ML-DD-RSH-CAM gives a Sb monovacancy in half-Heusler TbPtSb (remark: further charges may be stable; 4f levels left out) a (+/0) thermodynamic transition level above the valence band edge of 0.21 eV.
ML-r2SCAN gives Zr₂Rh₃Cu (P-3m1) a modulus of rigidity of 40.7 GPa.
ML-r2SCAN predicts that ScNiIn2 (Cmcm) has an ωp of 3.69 eV.
ML-r2SCAN predicts that ZrRh6Ge4 (P-6m2) has a ΔEf of -0.69 eV/atom.
ML-r²SCAN+rVV10 predicts that Ti₅TaBi₂ (110) (P4/mmm) has a vacuum work function of 4.07 eV.
ML-r²SCAN with HSE06 band edges predicts that a F-for-O substitution in Cd₂Nb₂O₇ (C2/c) (remark: further charges may be stable) has a (+/0) thermodynamic transition level above the valence band edge of 3.76 eV.
ML-r²SCAN+rVV10 with HSE06 band edges gives R-3m CuInO2(01-12) on R-3m BaTiF6(01-12) a barrier height for holes going from CuInO₂ to BaTiF₆ of 4.92 eV.
ML-r²SCAN, averaged at 300 K, over all directions predicts that Sn₂ZrTiO₆ (P4mm) has an avg. mh* of 0.73 mₑ.
ML-HSE06 + spin-orbit coupling predicts that In₀.₉₃₇₅Ga₀.₀₆₂₅As₀.₃₇₅P₀.₆₂₅/GaSb, strained to CdSe₀.₈₇₅Te₀.₁₂₅ (001) (remark: this method failed a lab check) has a barrier height for electrons going from In₀.₉₃₇₅Ga₀.₀₆₂₅As₀.₃₇₅P₀.₆₂₅ to GaSb of 0.63 eV.
ML-r2SCAN predicts that Ca₂ScAu₄Ga₃ (Im-3m) has a modulus of rigidity of 29.3 GPa.
ML-r²SCAN+rVV10 predicts that double-layer SO₂ (remark: this method failed a lab check) has a work of separation of 0.193 J m⁻².
ML-r²SCAN+rVV10 with HSE06 band edges gives F-43m CdTe(110) with a Pm-3m Ni₃Ge(100) overlayer (remark: this method failed a lab check) a barrier height ΦBn of -0.02 eV.
ML-r²SCAN+rVV10 gives the (10-10) surface of YZn3 (P63/mmc) a vacuum work function of 3.61 eV.
ML-HSE06 predicts that MgBi₄V₂O₁₂ (P1) has an estimated band-gap energy of 3.86 eV.
ML-r²SCAN+rVV10 predicts that the Os(0001)–MoO₂(100) interface (remark: this method failed a lab check) has a work of separation of 2.11 J m⁻².
ML-r2SCAN predicts that CsSn₇ (R-3m) has an electron-phonon resistivity at 300 K of 71 uOhm cm.
ML-r²SCAN+U gives Ti₂Nb₂Cu₃O₁₂ (P-1) (remark: without LO-TO splitting) a top zone-centre optical mode of 825 cm^-1.
ML-r2SCAN gives Sc₈N₅ (11-23) (R-3m) a vacuum work function of 3.04 eV.
ML-r2SCAN gives Y2RhAl8 (P4/mmm) a modulus of rigidity of 72 GPa.
ML-r2SCAN predicts that RbCuSc2O8 (P-3) has a modulus of rigidity of 32.6 GPa.
ML-r2SCAN gives YIn₄GaIrO₁₂ (2-1-14) (P-31c) a surface energy per unit area of 1.12 J m⁻².
ML-r²SCAN+rVV10 predicts that a neutral S monovacancy in In₂Ga₃Cu₅Hg₁₀S₂₀ (Cc) (S-rich) has a ΔEf of 1.29 eV.
ML-r2SCAN predicts that TbFe₈Al₄ (105) (I4/mmm) has a surface energy per unit area of 1.97 J m⁻².
an ML model of the study of adsorption in HSE06 (starting from r²SCAN+rVV10's structures) predicts that FeCoSi₂ (102) (Pmc2₁) has a ΔE_ads(CO) at the HSE06 level of -1.89 eV.